Estimates, from a fitted model

Columns: ML-estimated band-gap energy [eV]; ML-estimated Debye temperature θ_D [kelvin]; ML-estimated bulk modulus [GPa]; ML-estimated formation energy [eV atom⁻¹]; ML-estimated volume per atom [Å³/atom]
NaBiSe₁.₆S₀.₄ | 0.71 206 38.9 -0.73 26.1
Ga0.8Al0.2AgS2 | 2.81 257 67 -0.69 21.2
yttrium tungstate (Y₂W₃O₁₂) (C2/c) | 4.13 316 68 -2.77 14.23
Ba₂Ta₀.₆Nb₀.₄N₃ | 2.11 270 75 -1.27 19.32
KScC₂O₆ | 5.48 445 52 -2.35 12.48
AlGeTe₃ | 1.20 185 34.0 -0.34 29.6
BaY₂Cu₀.₂₅Ni₀.₇₅O₅ (Immm) | 2.10 399 133 -3.11 13.51
BaBiPS (R3̄m) | 0.68 175 39.2 -1.12 29.3
CrAg(AsS₃)₂ | 1.29 233 30.0 -0.34 20.7
RuSCl₂ | 1.28 234 33.3 -0.70 20.2
TlKS₂ | 2.26 179 23.7 -0.77 26.5
Y₃AlS₆ | 3.09 331 75 -2.13 22.5
Ca2ZnWO6 | 3.61 436 146 -2.72 11.70
CeB₆₆ | 1.01 1204 207 -0.17 7.67
Cu₂HgF₄ | 2.58 179 53 -1.42 13.93
Sn₀.₂₂Ca₀.₇₈Se | 1.88 276 52 -1.79 26.4
PbLi2SnS4 | 1.97 243 41.3 -0.90 21.6
Sn₃AsSe₄Br (P6₃mc) | 1.41 173 25.7 -0.43 27.8
Cs₃SCl | 3.72 134 15.2 -1.64 40.0
Al₀.₉₅Co₀.₀₅N | 4.69 896 205 -1.60 10.56
Sr₄V₂(Se₂S₇)₃ | 1.59 218 25.4 -0.79 24.0
LiSnP | 0.90 313 35.4 -0.44 21.4
Eu₁₀S₁₄O | 1.65 255 78 -2.26 22.2
Mg₄GeS₆ | 3.44 384 53 -1.35 20.3